A fitted model's guesses.

Within ML-r²SCAN shifted to the HSE06 gap, SrSc2O4 (Ama2) is found to have an estimated optical absorption onset relative to Eg of 0.647 eV. CaMnF4 (Cmmm) was studied in ML-r²SCAN+U shifted to the HSE06 gap, where its double refraction for 589 nm light equals 0.0228. Within ML-r²SCAN+rVV10, hexagonal ZnO(11-20) on top of cubic TiPtSn(110) is found to have a minimum atom–atom distance between film and substrate of 1.93 Å. barytocalcite Ba0.5Ca0.5CO3 was studied in ML-r²SCAN shifted to the HSE06 gap, where its direct absorption coefficient at 589 nm equals 0.0 per μm.